Surrogate-model predictions

wurtzite BeO, defect pair of antimony on the beryllium site and a beryllium interstitial (Sb_Be–Be_i); ML-predicted HSE06; association energy (Sb_Be′ + Be_i′′ ⇌ (Sb_Be–Be_i)′′′, energy released on pairing) 2.1 eV
4H-CSi (space group #186), defect pair of germanium on the carbon site and a fluorine interstitial (Ge_C–F_i); surrogate HSE06; association energy (Ge_C^× + F_i^• ⇌ (Ge_C–F_i)^•, energy released on pairing) 0.47 eV
ZrSiO4 (space group I41/amd), P on O's site next to Sr on Si's site; ML-HSE06; association energy (P_O^••• + Sr_Si^× ⇌ (P_O–Sr_Si)^•••, energy released on pairing) 5.54 eV
ZnTe (space group F-43m), I on Te's site next to Zr on Zn's site; ML-estimated HSE06; association energy (I_Te^• + Zr_Zn^•• ⇌ (I_Te–Zr_Zn)^•••, energy released on pairing) -0.69 eV